compound & symmetry & system & functional & remark & result \\
\hline
β-(Al$_{0.75}$In$_{0.25}$)$_{2}$O$_{3}$/β-(Al$_{0.75}$Ga$_{0.25}$)$_{2}$O$_{3}$ heterojunction on β-AlGaO$_{3}$(010) & - & - & an ML model of a dielectric-dependent hybrid with spin–orbit coupling & this method failed a lab check & hole barrier from the first layer into the second -0.06 eV \\
InLiO4Pb & Imma, orthorhombic & - & ML-hybrid DFT (HSE06) & - & estimated band gap 2.63 eV \\
CdInNAs$_{2}$ & P-1 & (100) slab, from the bulk band edges & ML-r2SCAN+rVV10 & - & ionization energy 4.55 eV \\
Pd$_{6}$ScCa & P4/mmm & (102) slab & ML-DFT (r2SCAN) & - & surface energy 1.41 J/m2 \\
film of CuTe on In$_{2}$AsP (001) & - & - & ML-r2SCAN with HSE06 band edges & this method failed a lab check & electron barrier -0.03 eV \\
non-crystalline Ge$_{5}$Ag$_{56}$Sb$_{34}$Se$_{5}$ & - & - & ML-r2SCAN+rVV10 & a learned potential made the glass & formation energy 0.16 eV/atom \\
Ag$_{6}$SeF$_{5}$ & C2/m & (100) slab & ML-DFT (r2SCAN) & - & work function 5.76 eV \\
Sr$_{2}$Ba$_{2}$I$_{3}$Cl$_{3}$O & P2$_{1}$ & - & ML-r2SCAN+rVV10 & - & energy of formation -2.67 eV/atom \\
RbBaScWO6 & P42/mmc & (001) surface & ML-DFT (r2SCAN) & - & surface energy 0.97 J/m2 \\
Mn$_{3}$Ta$_{3}$Li$_{8}$Te$_{2}$ & R-3m & - & ML-DFT (r2SCAN) & - & shear modulus 30.6 GPa \\
boron monophosphide (BP) & P6$_{3}$mc & neutral boron vacancy, B-rich & ML-DFT (r2SCAN) & - & defect formation energy 4.00 eV \\
Zn impurity in Ta at T = 450 K & - & - & ML-DFT (r2SCAN) & - & free energy of segregation to grain boundaries -0.79 eV \\
film of LaRh$_{2}$ on GaN (000-1) & - & - & ML-DFT (r2SCAN) & - & interface energy 1.00 J/m² \\
rock-salt KF (100) on a rhombohedral CuInO$_{2}$ (01-12) substrate & - & - & ML-r2SCAN+rVV10 with HSE06 band edges & - & valence offset (film less substrate) -4.34 eV \\
Li2Ni4Pt12O21 & P1 & - & ML-r2SCAN+U & - & shear modulus 62 GPa \\
YSi on Ge(110) & - & - & ML-r2SCAN with HSE06 band edges & this method failed a lab check & electron barrier 0.56 eV \\
RhSc$_{3}$Ca$_{3}$N$_{7}$ & P4$_{2}$/mmc & - & ML-DFT (r2SCAN) & - & estimated band gap 0.00 eV \\
tungsten dioxydifluoride (WO$_{2}$F$_{2}$) & R3c & - & ML-r2SCAN+rVV10 & - & shear modulus 22.5 GPa \\
crystalline Mo$_{3}$TiC$_{4}$/a-HfSiO$_{4}$ gate stack & - & - & ML-DFT (r2SCAN) & a learned potential made the glass; this method failed a lab check & effective work function 4.63 eV \\
Cs2Ga2NpSe6 & C2/m & - & ML-r2SCAN+rVV10 & - & hole mass 3.5 m_e \\
KHgNO$_{3}$F$_{2}$ & P6$_{3}$/mmc & - & ML-r2SCAN+rVV10 & - & mean electron mass 0.94 m_e \\
R-3m PdCoO2(0001) on Cmc21 WP2(010), fit 2 & - & - & ML-r2SCAN+rVV10 & this method failed a lab check & work of separation 3.83 J/m² \\
GaCuLa$_{2}$ & Pmmn & - & ML-DFT (r2SCAN) & - & estimated band gap 0.00 eV \\
AgSrSbS$_{3}$ & P2$_{1}$/m & - & ML-DFT (r2SCAN) & - & bulk modulus 44.5 GPa \\
CoMnSi & I-4m2 & (116) slab & ML-DFT (r2SCAN) & - & work function 4.56 eV \\
Sr$_{3}$H$_{2}$Si$_{2}$O$_{6}$ & P-3m1 & - & ML-r2SCAN+rVV10 & - & estimated band gap 5.00 eV \\
bilayer NbCoTe$_{4}$ & - & - & ML-r2SCAN+rVV10 & this method failed a lab check & work of separation 0.365 J/m² \\
Co$_{8}$Nb$_{2}$Mg$_{4}$Si$_{2}$Ge & P-4m2 & (001) slab & ML-DFT (r2SCAN) & - & work function 3.60 eV \\
Ti$_{3}$GaO$_{8}$ & Pmmn & - & ML-hybrid DFT (HSE06) & - & energy of formation -2.71 eV/atom \\
Y$_{2}$MnB$_{4}$Pd & Pnma & - & ML-DFT (r2SCAN) & - & estimated band gap 0.00 eV \\
Nb$_{3}$AlO$_{6}$ & R-3 & (01-12) slab, from the bulk band edges & ML-DFT (r2SCAN) & - & ionization energy 4.03 eV \\
F-43m GaSb(110) on I41/amd TiO2(101) & - & - & ML-r2SCAN+rVV10 with HSE06 band edges & - & valence offset (film less substrate) 3.33 eV \\